Properties predicted by machine learning for real and hypothetical materials (not calculations):

| formula | functional | remark | ΦBn [eV] |
|---|---|---|---|
| Cu(111) contact to SrIn2P2(0001) | ML-r2SCAN+rVV10 with HSE06 band edges | this method failed a lab check | 0.99 |
| P4/mmm SrNb4O6(001) on P-3m1 MgBr2(0001) | ML-r2SCAN+rVV10 with HSE06 band edges | this method failed a lab check | 0.21 |
| Pm-3m ErMg(110) on P21/c Ca3WO6(001) | ML-r2SCAN+rVV10 with HSE06 band edges | this method failed a lab check; 4f levels left out | 0.28 |
| MnAl(201) contact to RuAs2(010) | ML-r2SCAN+rVV10 with HSE06 band edges | this method failed a lab check | -0.03 |
| I4/mmm ZrH2(101) on Pbcn CaNb2O6(100) | ML-r2SCAN+rVV10 with HSE06 band edges | this method failed a lab check | 1.65 |
| Cmcm SrSn(111) on F-43m BAs(110) | ML-r2SCAN+rVV10 with HSE06 band edges | this method failed a lab check | 1.35 |
| Nb(110) contact to MgO(100) | ML-r2SCAN+rVV10 with HSE06 band edges | this method failed a lab check | 2.61 |
| Hf5Te4(100) contact to Ga3PO7(11-20), lattice match 2 | ML-r2SCAN+rVV10 with HSE06 band edges | this method failed a lab check | 0.89 |
| PdCoO2(01-12) contact to MoO3(100) | ML-r2SCAN+rVV10 with HSE06 band edges | this method failed a lab check | 0.25 |
| ZrNi3(10-11) contact to MgGeP2(001) | ML-r2SCAN+rVV10 with HSE06 band edges | this method failed a lab check | 1.09 |
| FePt(100) contact to ZrGeO4(001) | ML-r2SCAN+rVV10 with HSE06 band edges | this method failed a lab check | 1.31 |
| TiN(100) contact to InGaZnO4(11-20) | ML-r2SCAN+rVV10 with HSE06 band edges | this method failed a lab check | -0.16 |
| ZrB12(110) contact to Ca2Ga2O5(010) | ML-r2SCAN+rVV10 with HSE06 band edges | this method failed a lab check | 0.64 |
| P63/mmc Cr2AlC(0001) on Pm-3m SrTiO3(110) | ML-r2SCAN+rVV10 with HSE06 band edges | this method failed a lab check | 0.13 |
| ZrIr3(100) contact to YCuO2(11-22) | ML-r2SCAN+rVV10 with HSE06 band edges | this method failed a lab check | 2.10 |
| VTc(100) contact to TmOI(001) | ML-r2SCAN+rVV10 with HSE06 band edges | this method failed a lab check; 4f levels left out | 0.69 |
| TiW(111) [bcc (111)] contact to Ba3V2O8(0001) | ML-r2SCAN+rVV10 with HSE06 band edges | this method failed a lab check | 0.56 |
| PtSb(10-10) contact to PtS(110) | ML-r2SCAN+rVV10 with HSE06 band edges | this method failed a lab check | 0.83 |
| TiSi2(010) [Fddd] contact to YOF(0001) | ML-r2SCAN+rVV10 with HSE06 band edges | this method failed a lab check | 2.24 |
| MoP(0001) contact to CuPN2(100), lattice match 2 | ML-r2SCAN+rVV10 with HSE06 band edges | this method failed a lab check | 2.25 |
| ThSe(100) contact to PtO2(110) | ML-r2SCAN+rVV10 with HSE06 band edges | this method failed a lab check | 0.91 |
| TaC(100) contact to Li3Sb(111) | ML-r2SCAN+rVV10 with HSE06 band edges | this method failed a lab check | 0.85 |
| CrB(021) contact to AlGa3N4(010) [wurtzite (11-20)] | ML-r2SCAN+rVV10 with HSE06 band edges | this method failed a lab check | 1.27 |
| PtSb(10-10) contact to Sr4P2O(101) | ML-r2SCAN+rVV10 with HSE06 band edges | this method failed a lab check | 0.97 |